Surrogate-model predictions for possibly hypothetical materials (not simulated directly).

[ML-r2SCAN+rVV10 shifted to the HSE06 gap] CsK2RbTl2Cl6 (space group P2_1/m, no. 11): direct absorption at 589 nm = 0.0 per μm
[ML-r2SCAN shifted to the HSE06 gap] Ba2PaNbO6 (space group C2/m, no. 12): direct absorption at 589 nm = 11.3 per μm
[ML-r2SCAN shifted to the HSE06 gap] LuCd2TaO6 (space group R3, no. 146): direct absorption at 589 nm = 0.0 per μm
[ML-r2SCAN+rVV10 shifted to the HSE06 gap] Rb9Te2SI3 (space group P-1, no. 2): direct absorption at 589 nm = 0.0 per μm
[ML-r2SCAN shifted to the HSE06 gap] Li3ScF6 (space group C2/c, no. 15): direct absorption at 589 nm = 0.0 per μm
[ML-r2SCAN shifted to the HSE06 gap] Sr3ZrInF12 (space group P1): direct absorption at 589 nm = 0.1 per μm
[ML-r2SCAN shifted to the HSE06 gap] InO(OH) (space group Pmn2_1, no. 31): direct absorption at 589 nm = 0.0 per μm
[ML-r2SCAN shifted to the HSE06 gap] CsNpNbO6 (space group Imma, no. 74): direct absorption at 589 nm = 0.0 per μm
[ML-r2SCAN+rVV10 shifted to the HSE06 gap] SrIn4S7 (space group P-3m1, no. 164): direct absorption at 589 nm = 1.0 per μm
[ML-r2SCAN+rVV10 shifted to the HSE06 gap] C10H8BrN3O4 (space group P21): direct absorption at 589 nm = 0.0 per μm
[ML-r2SCAN+U shifted to the HSE06 gap] ZnMn3F8 (space group C222, no. 21): direct absorption at 589 nm = 0.0 per μm
[ML-r2SCAN+rVV10 shifted to the HSE06 gap] Si6H10PtSeO6 (space group I-42d): direct absorption at 589 nm = 0.0 per μm
[ML-r2SCAN+U shifted to the HSE06 gap] Sr2Y2Al3MoO16 (space group Aea2, no. 41): direct absorption at 589 nm = 0.0 per μm
[ML-r2SCAN+rVV10 shifted to the HSE06 gap] Yb(PO3)3 (space group P2_1/c, no. 14): direct absorption at 589 nm = 0.0 per μm
[ML-r2SCAN+rVV10 shifted to the HSE06 gap] Ba14MgTe8P10 (space group P3m1): direct absorption at 589 nm = 4.3 per μm
[ML-r2SCAN shifted to the HSE06 gap] CaAg2HfF8 (space group Pmmm, no. 47): direct absorption at 589 nm = 0.0 per μm
[ML-r2SCAN+U+rVV10 shifted to the HSE06 gap] Be2NiPoI2Br8 (space group P3m1, no. 156): direct absorption at 589 nm = 0.0 per μm
[ML-r2SCAN+rVV10 shifted to the HSE06 gap] K5OIBr2 (space group Immm): direct absorption at 589 nm = 0.0 per μm
[ML-r2SCAN+rVV10 shifted to the HSE06 gap] C19H16FeOS (space group P1, no. 1): direct absorption at 589 nm = 0.0 per μm
[ML-r2SCAN+rVV10 shifted to the HSE06 gap] C20H18F4N2NiO6 (space group P-1, no. 2): direct absorption at 589 nm = 0.0 per μm
[ML-r2SCAN shifted to the HSE06 gap] Na5SnP3 (space group P2_1/c, no. 14): direct absorption at 589 nm = 3.9 per μm
[ML-r2SCAN+rVV10 shifted to the HSE06 gap] TcBr3 (space group C2/m, no. 12): direct absorption at 589 nm = 12.5 per μm
[ML-r2SCAN+rVV10 shifted to the HSE06 gap] Rb2USb2Te6 (space group C2/m, no. 12): direct absorption at 589 nm = 8.1 per μm
[ML-r2SCAN shifted to the HSE06 gap] KPO3 (space group Pnma, no. 62): direct absorption at 589 nm = 0.0 per μm
[ML-r2SCAN+rVV10 shifted to the HSE06 gap] Fe2SBr2 (space group P21/m): direct absorption at 589 nm = 0.0 per μm
[ML-r2SCAN shifted to the HSE06 gap] Sr2PtAmO6 (space group P2_1/c, no. 14): direct absorption at 589 nm = 12.8 per μm
[ML-r2SCAN shifted to the HSE06 gap] Na2Pb(OH)6 (space group R-3, no. 148): direct absorption at 589 nm = 0.0 per μm
[ML-r2SCAN shifted to the HSE06 gap] Ca2ZrSnO6 (space group R3, no. 146): direct absorption at 589 nm = 0.0 per μm
[ML-r2SCAN+rVV10 shifted to the HSE06 gap] C16H13BrN2O4S (space group P-1, no. 2): direct absorption at 589 nm = 0.0 per μm
[ML-r2SCAN+rVV10 shifted to the HSE06 gap] BeLuAgTe3 (space group P2_1/m, no. 11): direct absorption at 589 nm = 2.3 per μm
[ML-r2SCAN shifted to the HSE06 gap] Pu8MoW7O32 (space group Cc): direct absorption at 589 nm = 14.8 per μm
[ML-r2SCAN+rVV10 shifted to the HSE06 gap] C14H14ITb3As3S (space group P-1): direct absorption at 589 nm = 0.0 per μm